ML estimates for materials that may not exist

KB₁₂N₁₂(N₃) [#1] by ML-r2SCAN and r2SCAN+rVV10 → static dielectric constant κ 5.7
BiCuO2 [Pnma], (001) surface by ML-r2SCAN+rVV10 → ionization potential (IP) 4.7 eV